Surrogate-model predictions

Sr(001)/zinc blende-structured BN(110) was studied in estimated r²SCAN+rVV10 (remark: this method failed its lab check), where its ideal work of separation (W_sep) equals 1.2 J/m².